ScLi$_{2}$ [P-3] by ML-DFT-r2SCAN -> reflectivity at 550 nm 63 %
Ni$_{6}$Zn$_{5}$Sn [Cmmm] by ML-DFT-r2SCAN -> reflectivity at 550 nm 52 %